A fitted model's guesses for known or invented materials (not simulated directly).

## PtSi(100) contact to WO3(001)
ML-r²SCAN+rVV10 with HSE06 band edges results
remark: this method failed a lab check
electron barrier: -0.74 eV

## Mg12Zn3TcTe16 in I-43m, aluminum substituting for zinc
ML-HSE06 hybrid DFT results
remark: further charges may be stable
transition level above valence band (+1/0): 2.12 eV